At the ML-r2SCAN level, a (010)-oriented surface of orthorhombic Hf1 Ir1 O7 Sr3 (space group Cmcm, #63) shows a CO adsorption energy (r2SCAN) of -0.98 eV.